Neural-network predictions

ML-r2SCAN+rVV10 with HSE06 band edges predicts that a P4/nmm LiOH(001)/P6_3/mmc BN(0001) heterostructure has a VBO (LiOH relative to BN) of 0.24 eV.
ML-r2SCAN+rVV10 with HSE06 band edges predicts that Fd-3m C(100) on Ibam Na3AgO2(001) has a VBO (C relative to Na3AgO2) of -1.34 eV.
ML-r2SCAN+rVV10 with HSE06 band edges gives Ia-3 Tm2O3(110) on Fd-3m ZnGa2O4(100) (remark: 4f levels left out) a VBO (Tm2O3 relative to ZnGa2O4) of 0.63 eV.
ML-r2SCAN+rVV10 with HSE06 band edges gives a Fm-3m KI(100)/P2_1/m V2O5(001) heterostructure a VBO (KI relative to V2O5) of 2.39 eV.
ML-r2SCAN+rVV10 with HSE06 band edges predicts that an I-42d CuInSe2(101)/Pm-3m BaSnO3(100) heterostructure has a VBO (CuInSe2 relative to BaSnO3) of 2.04 eV.
ML-r2SCAN+rVV10 with HSE06 band edges gives Fm-3m PbS(110) on Pbcn AlTaO4(010) a VBO (PbS relative to AlTaO4) of 2.79 eV.
ML-r2SCAN+rVV10 with HSE06 band edges predicts that a Fm-3m CaS(100)/C2/m Ga2O3(100) heterostructure, fit 2 has a VBO (CaS relative to Ga2O3) of 2.27 eV.
ML-r2SCAN+rVV10 with HSE06 band edges gives a Fd-3m Si(100)/Pm-3m Ca3BiN(110) heterostructure a VBO (Si relative to Ca3BiN) of -0.41 eV.